Learned estimates of DFT results for materials that may not exist.

At the ML-r2SCAN meta-GGA level, ZnGa8Al2 [#12] shows a bulk modulus of 61 GPa.
At the ML-r2SCAN meta-GGA level, CaIrGeSi2 [#107] shows a bulk modulus of 113 GPa.